Estimates from a network trained on simulations for real and hypothetical materials:

[ML-r2SCAN] tetragonal ZnY2Ca in P4mm, (102) surface: work function Φ = 3.15 eV
[ML-r2SCAN] β-Ga2O3 (100)–Ta interface: interfacial energy σ = -1.53 J m-2
[ML-HSE06] RbKLi2Te2 in P4mm: estimated Eg = 3.15 eV
[ML-r2SCAN+rVV10 with HSE06 band edges] CoAl (110)/CaMoO4 (001) (scheelite type) interface: φBn = 0.63 eV
[ML-r2SCAN] tetragonal In2La3Ca in P4/mmm, (110) surface: work function Φ = 2.99 eV
[ML-r2SCANh] triclinic NaSi3SnN5 in P-1: ε∞ = 4.67
[ML-PBEsol] hexagonal N2SiC in P6_3/mmc, (10-10) surface: surface energy per unit area = 1.02 J m-2
[ML-r2SCAN with hybrid band edges] TiTe1.71N0.19/InGaAs2 insulator-semiconductor interface (remark: a learned potential made the glass; this method failed a lab check): conduction band offset (barrier for electrons) = 1.55 eV
[ML-r2SCAN] BaV on amorphous SiO2 (remark: a learned potential made the glass): rigid work of separation = 2.56 J m-2
[ML-r2SCAN] Ru3Hf on amorphous HfO2 (remark: a learned potential made the glass): rigid work of separation = 2.91 J m-2
[ML-r2SCAN+rVV10 with HSE06 band edges] orthorhombic GdAlO3 (001)/monoclinic NdPO4 (001) heterojunction (remark: 4f levels left out): band offset VBM(GdAlO3) − VBM(NdPO4) = 0.86 eV
[ML-r2SCAN with HSE06 band edges] monoclinic Cr2YNaO8 in C2/m, Y(i) defect (remark: further charges may be stable): (+/0) donor level above the valence band = 2.99 eV
[ML-r2SCAN] tetragonal distrontium zinc disilicate in P-42_1m: ε∞ = 2.84
[ML-r2SCAN] orthorhombic Sc2HoTe in Cmcm (remark: 4f levels left out): estimated Eg = 0.00 eV
[ML-r2SCAN] tungsten in aluminum at 900 K: ΔG_seg (bulk → GB) = -0.34 eV
[ML-r2SCAN] rhombohedral Pd2Ni6YbBaSb24 in R-3: formation energy from the elements = -0.30 eV atom⁻¹